Estimated by a model fitted to DFT

* monoclinic HfO2, extra, interstitial oxygen atom beside silicon at an oxygen site: surrogate HSE06 (remark: shallow levels aren't counted) +6/+4 thermodynamic level (from VBM) 0.8 eV
* β-Ga2O3, Fe atom occupying a Ga site next to an extra, interstitial Co atom: ML-predicted HSE06 (remark: shallow levels aren't counted) E(+1/0) − E_VBM 3.23 eV
* 4H-SiC, Li_i-N_i pair: estimated HSE06 (remark: shallow levels aren't counted) energy of the +2/+1 transition above the valence band top 0.34 eV
* β-Si3N4, Be on Si's site next to In on Si's site: ML-HSE06 (remark: shallow levels aren't counted) +1/0 ionization level above the VBM 0.1 eV
* InGaZnO4 (space group P2/m), P substituting for O adjacent to one Li atom in place of a host In atom, an ordered alloy: surrogate HSE06 (remark: shallow levels aren't counted) energy of the -1/-2 transition above the valence band top 2.87 eV
* wurtzite GaN, Br on N's site next to interstitial N: surrogate HSE06 (remark: shallow levels aren't counted) thermodynamic charge transition level (+2/+1) from the valence band 0.52 eV
* alpha-Al2O3, Mg_Al-Sn_Al complex: ML-HSE06 (remark: shallow levels aren't counted) ε(0/-2) − E_V 6.26 eV